Approximate values from a learned model for materials that may not exist (not first-principles results)

amorphous La0.44Ge0.56 / ML-r2SCAN with HSE06's shift (remark: a learned potential made the glass; this method failed a lab check) / predicted Tauc gap: 1.91 eV